Estimated by a model fitted to DFT

Si3N4 (P63/m), Pd migration by the interstitial mechanism, β-phase, charge +2 by estimated DFT-HSE06 -> migration barrier 0.35 eV
ZnO, P interstitial migration, charge state -1 by ML-DFT-r2SCAN -> migration barrier 1.12 eV
cubic Sc2O3 (Ia-3, no. 206), V(Sc)-mediated Y(Sc) diffusion, bixbyite, charge state -3 by ML-DFT-HSE06 -> migration barrier 2.75 eV
hexagonal BeO (P63mc, no. 186), As interstitial migration, wurtzite, charge state +1 by ML-DFT-HSE06 -> migration barrier 1.19 eV
cubic BAs (F-43m, no. 216), V(B)-mediated Hf(B) diffusion, zinc-blende, charge state +1 by ML-predicted DFT-HSE06 -> migration barrier 4.22 eV
ZnSe (F-43m), W migration by the interstitial mechanism, zinc-blende, charge +1 by ML-predicted DFT-HSE06 -> migration barrier 1.12 eV
GaP, Ru interstitial migration, charge state +1 by surrogate DFT-r2SCAN -> migration barrier 0.82 eV
rhombohedral LiTaO3 (R3c, no. 161), Na interstitial migration, rhombohedral, charge state +1 by ML-DFT-HSE06 -> migration barrier 1.29 eV
GaN (P63mc), Zr migration by the vacancy mechanism, wurtzite, on Ga's site, paired with a vacancy of Ga, charge -2 by estimated DFT-HSE06 -> migration barrier 2.42 eV
cubic NiSi2 (Fm-3m, no. 225), V(Si)-mediated Ge(Si) diffusion, fluorite-type by surrogate DFT-r2SCAN -> migration barrier 1.58 eV
cubic In2O3 (Ia-3, no. 206), Mn interstitial migration, bixbyite, charge state +4 by ML-estimated DFT-HSE06 -> migration barrier 1.39 eV
cubic ZnS (F-43m, no. 216), Co interstitial migration, zinc-blende, charge state +1 by ML-estimated DFT-HSE06 -> migration barrier 0.62 eV
InP (F-43m), Cl migration by the vacancy mechanism, zinc-blende, on P's site, paired with a vacancy of P, charge +3 by estimated DFT-r2SCAN -> migration barrier 2.22 eV
BN (P63/mmc), Bi migration by the interstitial mechanism, hexagonal, charge +2 by ML-estimated DFT-r2SCAN -> migration barrier 0.47 eV
monoclinic ZrO2 (P21/c, no. 14), V(O)-mediated C(O) diffusion, monoclinic, charge state -2 by estimated DFT-r2SCAN -> migration barrier 2.97 eV
tetragonal GeO2 (P42/mnm, no. 136), Te interstitial migration, rutile, charge state 0 by ML-DFT-r2SCAN -> migration barrier 0.64 eV
tetragonal TiO2 (I41/amd, no. 141), Ni interstitial migration, anatase, charge state 0 by estimated DFT-HSE06 -> migration barrier 0.64 eV
MgO, Cu interstitial migration, charge state +2 by ML-estimated DFT-r2SCAN -> migration barrier 0.63 eV
Ge, V(Ge)-mediated Ba(Ge) diffusion, charge state +2 by ML-estimated DFT-HSE06 -> migration barrier 2.2 eV
orthorhombic Si2N2O (Cmc21, no. 36), Cr interstitial migration, orthorhombic, charge state 0 by ML-predicted DFT-HSE06 -> migration barrier 0.45 eV
Ta (Im-3m), Bi migration by the vacancy mechanism, bcc, on Ta's site, paired with a vacancy of Ta by ML-estimated DFT-r2SCAN -> migration barrier 1.09 eV
cubic Y2O3 (Ia-3, no. 206), W interstitial migration, bixbyite, charge state +3 by ML-estimated DFT-r2SCAN -> migration barrier 2.2 eV
Pt (Fm-3m), Ge migration by the vacancy mechanism, fcc, on Pt's site, paired with a vacancy of Pt by ML-estimated DFT-r2SCAN -> migration barrier 0.95 eV
CdTe, In interstitial migration, charge state +1 by ML-DFT-r2SCAN -> migration barrier 0.85 eV
cubic CaF2 (Fm-3m, no. 225), Au interstitial migration, fluorite-type, charge state +1 by ML-estimated DFT-r2SCAN -> migration barrier 1.22 eV
ZnTe, Fe interstitial migration, charge state +1 by estimated DFT-r2SCAN -> migration barrier 0.44 eV
Al2O3 (R-3c), Mo migration by the interstitial mechanism, corundum, charge +6 by ML-predicted DFT-HSE06 -> migration barrier 4.84 eV
rhombohedral LaAlO3 (R-3c, no. 167), Co interstitial migration, rhombohedral, charge state 0 by ML-estimated DFT-r2SCAN -> migration barrier 1.33 eV
cubic SiC (F-43m, no. 216), V(C)-mediated I(C) diffusion, 3C, charge state -1 by surrogate DFT-r2SCAN -> migration barrier 4.67 eV
orthorhombic HfO2 (Pca21, no. 29), Ni interstitial migration, polar orthorhombic, charge state +1 by surrogate DFT-r2SCAN -> migration barrier 1.71 eV
GaSb (F-43m), Sc migration by the vacancy mechanism, zinc-blende, on Ga's site, paired with a vacancy of Ga, charge +1 by estimated DFT-r2SCAN -> migration barrier 1.75 eV
tetragonal SrTiO3 (I4/mcm, no. 140), P interstitial migration, tetragonal, charge state -1 by ML-predicted DFT-HSE06 -> migration barrier 1.26 eV